# Neural-network predictions (not first-principles results)

When a hexagonal Al1 Bi3 Hf5(10-10) slab in P6_3/mcm is calculated with an ML model of the study of adsorption in HSE06 (starting from r2SCAN's structures), the adsorption energy of H by HSE06 is -1.2 eV.